Estimates, from a fitted model

Table. ML-estimated band gap [eV].
Cs2CdGe3Te8, 1.13
Be2 Ge1 Se4, 2.09
Cr1 O6 Te1 Yb1, 2.69
Cl4 I1 La1 Sb2, 2.48
Ag2 Se3 Si1, 1.86
TlScS0.3Te2.7, 0.45
barium arsenide (Ba3As2), 0.85
Al0.5In0.5N (P63mc), 2.80